{"compound": "Ga₅Zr", "space_group": "P4/mmm", "method": "ML-r2SCAN", "lightness (L*)": 88}
{"compound": "NaSr₂AlSF₁₄", "space_group": "Immm", "method": "ML-r2SCAN + spin-orbit coupling", "coefficient α of the linear-in-k spin splitting in the conduction band [eV Å]": 0.000}